MnGaB in Pmmm by ML-r²SCAN → plasma frequency 3.30 eV